Values estimated by a neural network (not first-principles results).

We ran ML-r2SCAN with HSE06 band edges on Se-site Cl (ClSe) in triclinic LiGeSe2 (P-1) (at the allowed chemical potentials that minimize its formation energy) (remark: further charges may be stable) and found that its defect formation energy with EF halfway between the VBM and CBM is 0.8 eV.

When Bi on S's site in Sc2O2S (P63/mmc) (in the growth that favours it most) is calculated with ML-r2SCAN with HSE06 band edges (remark: further charges may be stable), the defect formation energy with EF halfway between the VBM and CBM is 2.7 eV.

When Mg vacancy in Mg7Cd3Hg2S12 (C2/m) (in the growth that favours it most) is calculated with ML-r2SCAN+rVV10 with HSE06 band edges (remark: further charges may be stable), the defect formation energy with EF halfway between the VBM and CBM is 1.2 eV.

When Si-site Al (AlSi) in tetragonal CaMg3SiN4 (I41/a) (at the allowed chemical potentials that minimize its formation energy) is calculated with ML-r2SCAN with HSE06 band edges (remark: further charges may be stable), the defect formation energy with EF halfway between the VBM and CBM is 0.3 eV.